Surrogate-model predictions

The O_i–Cr_i center in monoclinic gallium sesquioxide was studied in surrogate HSE, where its binding energy Eb for Cr_i• + O_i′ → (Cr_i–O_i)× (> 0 is attractive) equals 2.15 eV.

The O_i–La_Ce center in ceria (ceric oxide) (Fm-3m, no. 225) was studied in ML-predicted HSE, where its binding energy Eb for La_Ce′ + O_i× → (La_Ce–O_i)′ (> 0 is attractive) equals 0.35 eV.

Within ML-HSE, the Cu_i–P_Te center in sphalerite-type cadmium(II) telluride is found to have a binding energy Eb for P_Te′ + Cu_i• → (P_Te–Cu_i)× (> 0 is attractive) of 0.61 eV.

The La_B–C_N center in h-boron nitride (P6_3/mmc, no. 194) was studied in ML-predicted HSE, where its binding energy Eb for C_N′ + La_B× → (C_N–La_B)′ (> 0 is attractive) equals 0.24 eV.

The Mn_i–Mn_i center in zinc-blende SiGe (ordered alloy phase) was studied in ML-estimated HSE, where its binding energy Eb for Mn_i× + Mn_i× → (Mn_i–Mn_i)× (> 0 is attractive) equals 0.85 eV.

Within estimated HSE, the S_O–Mg_Al center in sapphire (aluminum(III) oxide) is found to have a binding energy Eb for EF at midgap (> 0 is attractive) of 0.01 eV.

Te on O's site next to Zr on Si's site in alpha-quartz SiO2 (P3221) was studied in ML-predicted HSE, where its binding energy Eb for Te_O•• + Zr_Si× + 2 h⁺ → (Te_O–Zr_Si)•••• (> 0 is attractive) equals 2.83 eV.

Within estimated HSE, the Te_O–Ba_Si center in zircon-type hafnium(IV) silicate is found to have a binding energy Eb for Ba_Si× + Te_O× → (Ba_Si–Te_O)× (> 0 is attractive) of 3.54 eV.

A vacancy of C next to interstitial F in 4H-SiC (P63mc) was studied in ML-estimated HSE, where its binding energy Eb for V_C× + F_i′ → (V_C–F_i)′ (> 0 is attractive) equals 1.97 eV.

The Cu_i–B_Si center in sinoite (disilicon dinitride oxide) was studied in ML-HSE, where its binding energy Eb for B_Si′ + Cu_i′ → (B_Si–Cu_i)′′ (> 0 is attractive) equals -0.24 eV.

Within surrogate HSE, the Si_O–Mo_In center in cubic diindium trioxide is found to have a binding energy Eb for EF at midgap (> 0 is attractive) of -1.42 eV.

Within ML-predicted HSE, the S_O–C_Ge center in alpha-quartz germanium(IV) oxide (P3_121, no. 152) is found to have a binding energy Eb for C_Ge× + S_O× → (C_Ge–S_O)× (> 0 is attractive) of 0.92 eV.

Within ML-HSE, Mn on Cu's site next to Mo on Cu's site in Cu2O (Pn-3m) is found to have a binding energy Eb for Mn_Cu× + Mo_Cu× → (Mn_Cu–Mo_Cu)× (> 0 is attractive) of 0.28 eV.

Within estimated HSE, the Zr_Ga–Li_Ga center in wurtzite gallium mononitride (P6_3mc, no. 186) is found to have a binding energy Eb for neutral pair from neutral constituents (> 0 is attractive) of 3.34 eV.

The vanadium interstitial next to the lithium interstitial in 2H-aluminium nitride was studied in surrogate HSE, where its binding energy Eb for Li_i• + vanadium_i••• → (Li_i–vanadium_i)•••• (> 0 is attractive) equals -1.18 eV.

Within ML-predicted HSE, the W_Hf–P_O center in monoclinic hafnium(IV) oxide (P2_1/c, no. 14) is found to have a binding energy Eb for P_O••••• + W_Hf•• → (P_O–W_Hf)••••••• (> 0 is attractive) of -1.43 eV.